Estimated by a model fitted to DFT

surrogate r²SCAN+rVV10 predicts that Fd$\bar{3}$m YIr$_2$ (111) deposited on Pm$\bar{3}$m TmMg (100) has a work of separation of 3.53 J m⁻².
surrogate r²SCAN+rVV10 gives P42/n Zr3Si(100) on Pm-3m TbZn(100) a work of separation of 2.98 J m⁻².
surrogate r²SCAN+rVV10 gives P42/mnm IrO2(100) on Pm-3n Nb3Au(100) a work of separation of 5.63 J m⁻².
surrogate r²SCAN+rVV10 gives Pbam Ru$_5$Si$_3$ (010) deposited on P4$_2$/mnm ZnF$_2$ (110) (remark: this method failed a lab check: work of separation) a work of separation of 1.05 J m⁻².
surrogate r²SCAN+rVV10 gives Pmn2$_1$ Cu$_2$MgSiSe$_4$ (110) deposited on Pmc2$_1$ AlGaN$_2$ (110) [wurtzite (10-10)] a work of separation of 0.91 J m⁻².
surrogate r²SCAN+rVV10 predicts that Pmmn Ag3Sn(100) on Fm-3m MgO(100) (remark: this method failed a lab check: work of separation) has a work of separation of 0.58 J m⁻².
surrogate r²SCAN+rVV10 predicts that C2/m TiO(20-1) on Fm-3m Ar(110) (remark: this method failed a lab check: work of separation) has a work of separation of 0.19 J m⁻².
surrogate r²SCAN+rVV10 predicts that Hf(0001) on Si3N4(10−10) (α-silicon nitride structure) (remark: this method failed its lab check) has a work of separation of 3.46 J m⁻².
surrogate r²SCAN+rVV10 predicts that P6$_3$/mmc Ti$_3$SiC$_2$ (10$\bar{1}$2) deposited on F$\bar{4}$3m ZnTe (100) (remark: this method failed a lab check: work of separation) has a work of separation of 1.16 J m⁻².
surrogate r²SCAN+rVV10 gives the interface between K (110) and CaTiO$_3$ (001) (remark: this method failed a lab check: a work of adhesion's change between two substrates) a work of separation of 0.65 J m⁻².
surrogate r²SCAN+rVV10 predicts that Ir(001) on O-ended PtCoO2(01−11) (delafossite structure) (remark: this method has passed no lab check, and failed one on pairs that react) has a work of separation of 2.9 J m⁻².
surrogate r²SCAN+rVV10 predicts that Pm$\bar{3}$m Mg$_3$NF$_3$ (100) deposited on P$\bar{3}$m1 PtS$_2$ (0001) has a work of separation of 0.55 J m⁻².
surrogate r²SCAN+rVV10 predicts that I-42d AgInS2(110) on P4mm BaTiO3(110) has a work of separation of 1.16 J m⁻².
surrogate r²SCAN+rVV10 predicts that F$\bar{4}$3m ScPtSb (110) deposited on P4$_2$/m PdS (101) has a work of separation of 2.25 J m⁻².
surrogate r²SCAN+rVV10 gives P6$_3$/mmc AuSn (0001) deposited on Cmcm ZrSi$_2$ (021) a work of separation of 2.21 J m⁻².
surrogate r²SCAN+rVV10 predicts that Im$\bar{3}$m K (110) deposited on Immm Na$_2$PtO$_2$ (011) (remark: this method failed a lab check: work of separation) has a work of separation of 0.35 J m⁻².
surrogate r²SCAN+rVV10 gives Fm$\bar{3}$m TiN (100) deposited on Immm Na$_2$PtO$_2$ (001) (remark: this method failed a lab check: work of separation) a work of separation of 0.9 J m⁻².
surrogate r²SCAN+rVV10 gives Pm-3m LaPb3(100) on I-4 ZnAl2Se4(100) (remark: this method failed a lab check: work of separation) a work of separation of 0.64 J m⁻².
surrogate r²SCAN+rVV10 gives Pm-3m CoAl(100) on Pm-3m FeNi3(110) a work of separation of 5 J m⁻².
surrogate r²SCAN+rVV10 predicts that C2/m Ni3Sn4(001) on Pm-3m SrMg(111) has a work of separation of 1.77 J m⁻².
surrogate r²SCAN+rVV10 gives the interface between W (110) and OsB$_2$ (110) (remark: this method has passed no lab check, and failed one on pairs that react) a work of separation of 5.23 J m⁻².
surrogate r²SCAN+rVV10 gives Pm$\bar{3}$m HoRh (110) deposited on Pn$\bar{3}$m Cu$_2$O (110) (remark: this method failed a lab check: work of separation) a work of separation of 2.96 J m⁻².
surrogate r²SCAN+rVV10 predicts that the interface between Mg (0001) and B-terminated HfB$_2$ (0001) (remark: this method has passed no lab check, and failed one on pairs that react) has a work of separation of 3.73 J m⁻².
surrogate r²SCAN+rVV10 predicts that I4/mmm In (110) deposited on Fm$\bar{3}$m Rb$_2$Te (111) (remark: this method failed a lab check: work of separation) has a work of separation of 0.34 J m⁻².